These calculated values have been blurred a little, so none is exact

Task: estimate the approximate HSE06 result for a Sr_{Hf}-F_{O} pair in monoclinic HfO2 (remark: the host may rearrange around Sr_Hf(0)).
Answer: binding energy (positive if they attract) (between neutral defects) 5.09 eV